The numbers that follow are not calculations or measurements: all are machine-learned estimates of what the specified method would give. Some random noise has been added.

The surrogate hybrid DFT (HSE06) functional places the binding energy E$_b$ (energy released on pairing) for neutral defects for the selenium–arsenic complex (Se$_{\mathrm{O}}$–As$_{\mathrm{Be}}$) in wurtzite beryllium monoxide (#186) at about 1.16 eV.
If surrogate hybrid DFT (HSE06) is used for an extra N atom between lattice sites held at a vacancy whose nearest neighbours include four Bi in diamond-cubic Ge (Fd-3m), the resulting trapping energy (energy released when the neutral cluster binds one more neutral interstitial) is 0.58 eV.
If surrogate hybrid DFT (HSE06) is used for Ta_i-O_Si in Si-I, the resulting complex binding energy (positive if bound) for neutral defects is 2.3 eV.
For the Cr(110)/FeB-type TiB(101) interface after the addition of 8.6 atoms/nm² of N (remark: not checked against measurements), surrogate DFT (r2SCAN) gives the work of separation as 3.33 J/m2.
Result for N in an interstitial position next to Cl in an interstitial position (Nᵢ–Clᵢ) in α-Ge, surrogate hybrid DFT (HSE06) level, pair binding energy for neutral defects (isolated defects minus complex): 0.9 eV.
